Formula	Symmetry	Functional	Remark	Estimated minimum vertical gap between the valence and conduction bands [eV]
BaZnF4	Pnma	ML-HSE06	-	7.19
monoclinic La9Pr3Th4I4O24	Pm	ML-r2SCAN	4f levels left out	3.13
Ca3CoO2(CN)4	P-1	ML-HSE06	-	3.55
orthorhombic CaRu2H6	Pnma	ML-r2SCAN	-	1.09
tetragonal Gd2Cu2O5	P4/mmm	ML-r2SCAN+U	-	1.10
Rb2O	P21/m	ML-HSE06	-	2.68
CoTiO3	R3c	ML-HSE06	-	3.64
monoclinic MgGa2Cl8	C2/c	ML-r2SCAN+rVV10	-	4.70
Cs3Cu2Ag3PbBr18	P-1	ML-HSE06	-	0.75
ScLu(BO3)2	C2/c	ML-HSE06	-	6.39
triclinic AlO(OH)	P-1	ML-r2SCAN+U	-	6.49
rhombohedral RhRuF6	R-3	ML-HSE06	-	2.35